Rough figures, taken from calculations and perturbed at random

{"compound": "cubic BAs", "system": "hydrogen–vacancy defect pair (Hᵢ–v(B))", "method": "approximate HSE06", "remark": "at or just beyond a band edge in HSE06", "(+/0) defect level below the bottom of the conduction band [eV]": 1.3}
{"compound": "tetragonal SrTiO3", "space_group": "I4/mcm", "system": "La on Sr's site next to a vacancy of Sr", "method": "approximate HSE06", "remark": "sensitive to the host's soft mode; the perfect host can distort, which the reference lacks; La_Sr–v_Sr(+1) has rearranged away from the named sites; the host may rearrange around La_Sr–v_Sr(+1)", "(+/-) defect level below the bottom of the conduction band [eV]": 2.51}
{"compound": "monoclinic HfO₂", "space_group": "#14", "system": "copper–calcium defect pair (Cuᵢ–Ca(Hf))", "method": "approximate HSE06", "(0/-) defect level below the bottom of the conduction band [eV]": 2.56}
{"compound": "C-type Y₂O₃", "system": "nitrogen–calcium defect pair (N(O)–Ca(Y))", "method": "approximate HSE06", "remark": "the host may rearrange around Ca_Y–N_O(+5); Ca_Y–N_O(+5) may not be converged", "(5+/3+) defect level below the bottom of the conduction band [eV]": 5.15}
{"compound": "sinoite (Si₂N₂O)", "system": "hydrogen–vacancy defect pair (Hᵢ–v(O))", "method": "approximate HSE06", "remark": "the host may rearrange around v_O–H_i(-3); at or just beyond a band edge in HSE06", "(2-/3-) defect level below the bottom of the conduction band [eV]": -0.56}
{"compound": "wurtzite ZnO", "space_group": "#186", "system": "substitutional nitrogen impurity at the oxygen site (N(O))", "method": "approximate HSE06", "remark": "the host may rearrange around N_O(+3)", "(3+/0) defect level below the bottom of the conduction band [eV]": 1.78}
{"compound": "2H-WSe2", "space_group": "P63/mmc", "system": "Re on W's site next to interstitial H", "method": "approximate HSE06", "(+/0) defect level below the bottom of the conduction band [eV]": 1.14}
{"compound": "CaF2", "space_group": "Fm-3m", "system": "Y on Ca's site next to a vacancy of Ca", "method": "approximate HSE06", "remark": "the host may rearrange around Y_Ca–v_Ca(-3); at or just beyond a band edge in HSE06", "(-/3-) defect level below the bottom of the conduction band [eV]": 0.17}